## tetragonal Ni12Co3Cr (space group #123)
ML-r2SCAN results
resistivity times mean free path: 9.0 ×10⁻¹⁶ Ω m²

## Ag4Au3 (space group I4/mmm)
ML-r2SCAN results
resistivity times mean free path: 10.2 ×10⁻¹⁶ Ω m²

## monoclinic Ta2Ti4C3P3 (space group #15)
ML-r2SCAN results
resistivity times mean free path: 22.2 ×10⁻¹⁶ Ω m²

## hexagonal RuSm (space group #194)
ML-r2SCAN results
resistivity times mean free path: 14.4 ×10⁻¹⁶ Ω m²

## orthorhombic Pt3Zr2 (space group #43)
ML-r2SCAN results
resistivity times mean free path: 23.5 ×10⁻¹⁶ Ω m²

## orthorhombic Sn3Ni2CoMg3 (space group #62)
ML-r2SCAN results
resistivity times mean free path: 22.3 ×10⁻¹⁶ Ω m²

## tetragonal Ga4Pd2NdSi (space group #129)
ML-r2SCAN results
resistivity times mean free path: 14.9 ×10⁻¹⁶ Ω m²

## tetragonal RuLaGeSi2 (space group #107)
ML-r2SCAN results
resistivity times mean free path: 17.9 ×10⁻¹⁶ Ω m²

## tetragonal AlFeMg (space group #131)
ML-r2SCAN results
resistivity times mean free path: 26.6 ×10⁻¹⁶ Ω m²

## orthorhombic Zr5Si2Te2 (space group #64)
ML-r2SCAN+rVV10 results
resistivity times mean free path: 59.8 ×10⁻¹⁶ Ω m²

## Ni5Ag5Au2 (space group C2/m)
ML-r2SCAN results
resistivity times mean free path: 12.8 ×10⁻¹⁶ Ω m²

## tetragonal GeSn5 (space group #140)
ML-r2SCAN results
resistivity times mean free path: 20.9 ×10⁻¹⁶ Ω m²

## orthorhombic Au9Ti3Mg5La2Sr2 (space group #21)
ML-r2SCAN results
resistivity times mean free path: 25.2 ×10⁻¹⁶ Ω m²

## Ba2RuO4 (space group I4/mmm)
ML-r2SCAN results
resistivity times mean free path: 32.3 ×10⁻¹⁶ Ω m²

## hexagonal SnNi3Hf4Ge2As2 (space group #187)
ML-r2SCAN results
resistivity times mean free path: 28.1 ×10⁻¹⁶ Ω m²

## cubic Cu20Sc3B6 (space group #225)
ML-r2SCAN results
resistivity times mean free path: 18.1 ×10⁻¹⁶ Ω m²